Machine-learning estimates, not calculations

rhombohedral LiPb (01-12)/hexagonal NbAu2 (10-11) by ML-r2SCAN+rVV10 → work of separation W_sep 1.98 J m⁻²
tetragonal Sn (100)/orthorhombic CuSe2 (010) by ML-r2SCAN+rVV10 → work of separation W_sep 0.66 J m⁻²
hexagonal PdTe (0001)/cubic NbIr3 (111) by ML-r2SCAN+rVV10 → work of separation W_sep 3.13 J m⁻²
Pmmn Ag3Sn(001) on P63/mmc BN(0001) by ML-r2SCAN+rVV10 (remark: this method failed a lab check: work of separation) → work of separation W_sep 0.35 J m⁻²
Fm-3m Pd(110) on P63/mmc Ru(10-10) by ML-r2SCAN+rVV10 → work of separation W_sep 4.13 J m⁻²
P213 CoSi(111) on Im-3m Na(111) by ML-r2SCAN+rVV10 → work of separation W_sep 1.78 J m⁻²
I4/mmm VNi3(101) on Fm-3m CoSi2(111) by ML-r2SCAN+rVV10 → work of separation W_sep 4.91 J m⁻²
cubic Au (110)/cubic Rb2O (111) by ML-r2SCAN+rVV10 (remark: this method failed a lab check: work of separation) → work of separation W_sep 0.75 J m⁻²
rhombohedral Ni3S2 (10-11)/hexagonal YCu5 (10-10) by ML-r2SCAN+rVV10 → work of separation W_sep 2.62 J m⁻²
cubic Co (110)/hexagonal YSi2 (10-11) by ML-r2SCAN+rVV10 → work of separation W_sep 3.54 J m⁻²
cubic Mo (110)/orthorhombic SrSnO3 (001) by ML-r2SCAN+rVV10 (remark: this method failed a lab check: work of separation) → work of separation W_sep 3.11 J m⁻²
tetragonal FePt (001)/cubic Na (100) by ML-r2SCAN+rVV10 → work of separation W_sep 1.75 J m⁻²
monoclinic MoO2 (010)/tetragonal BaTiO3 (100) by ML-r2SCAN+rVV10 (remark: this method failed a lab check: work of separation) → work of separation W_sep 1.41 J m⁻²
Im-3m Mo(111) on Pm-3m VTc(111) by ML-r2SCAN+rVV10 → work of separation W_sep 7.43 J m⁻²
cubic BeTe (110)/cubic Si (100) by ML-r2SCAN+rVV10 → work of separation W_sep 1.32 J m⁻²
Pm-3n Nb3Au(110) on Cmc21 Zn2PN3(100) by ML-r2SCAN+rVV10 (remark: this method failed a lab check: work of separation) → work of separation W_sep 2.89 J m⁻²
tetragonal Ba2ZrS4 (001)/cubic Ca3BiN (100) by ML-r2SCAN+rVV10 → work of separation W_sep 0.96 J m⁻²
Mo (110)/Li-terminated LiAlO2 (101) by ML-r2SCAN+rVV10 (remark: this method failed a lab check: a work of adhesion's change between two substrates) → work of separation W_sep 0.9 J m⁻²
C2/m Ga2O3(100) on Cmc21 Ge2ON2(100) by ML-r2SCAN+rVV10 → work of separation W_sep 1.06 J m⁻²
Pm-3m CoGa(110) on Cmcm ScSi(010) by ML-r2SCAN+rVV10 → work of separation W_sep 2.55 J m⁻²
tetragonal TaAs (103)/cubic LuPd (100) by ML-r2SCAN+rVV10 → work of separation W_sep 3.05 J m⁻²
orthorhombic FeAl6 (100)/tetragonal CdZnTe2 (100) [zincblende (110)] by ML-r2SCAN+rVV10 (remark: this method failed a lab check: work of separation) → work of separation W_sep 0.91 J m⁻²
P-4m2 InGaP2(001) [zincblende (100)] on Pnma BaH2(100) by ML-r2SCAN+rVV10 → work of separation W_sep 1.42 J m⁻²
Cmcm ZrSi2(010) on I4/mcm Ba3SiO5(001) by ML-r2SCAN+rVV10 (remark: this method failed a lab check: work of separation) → work of separation W_sep 1.33 J m⁻²
Cmcm ScGe2(021) on Cmcm ZrGe2(010) by ML-r2SCAN+rVV10 → work of separation W_sep 2.34 J m⁻²
tetragonal ZrS (001)/tetragonal Sr4P2O (001) by ML-r2SCAN+rVV10 (remark: this method failed a lab check: work of separation) → work of separation W_sep 0.41 J m⁻²
hexagonal Zr (10-11)/tetragonal CuAl2 (211) by ML-r2SCAN+rVV10 → work of separation W_sep 3.43 J m⁻²
cubic Mo (110)/orthorhombic MoGe2 (100) by ML-r2SCAN+rVV10 → work of separation W_sep 3.95 J m⁻²
tetragonal Nb4N5 (100)/cubic NdZn (110) by ML-r2SCAN+rVV10 → work of separation W_sep 2.39 J m⁻²
R-3m Bi(0001) on P4/mmm FePt(100) by ML-r2SCAN+rVV10 → work of separation W_sep 2.04 J m⁻²
tetragonal V3B2 (110)/rhombohedral RbTbS2 (10-14) by ML-r2SCAN+rVV10 (remark: this method failed a lab check: work of separation) → work of separation W_sep 2.08 J m⁻²
Fm-3m Co2MnSn(111) on Cmcm ZrSi2(010) by ML-r2SCAN+rVV10 → work of separation W_sep 4.41 J m⁻²